Machine-learning estimates, not calculations

## β-Si3N4 [P63/m], Fe on Si's site next to Mg on Si's site
ML-estimated HSE06 results
remark: shallow levels aren't counted
(−1/−2) charge transition level above the VBM: 1.59 eV